# ML estimates (not simulated directly)

With ML-r²SCAN+rVV10, we obtain for Ag2Tl2La2Ca4S11(111) surface in P1, No. 1 a γ_surf of 0.66 J/m2.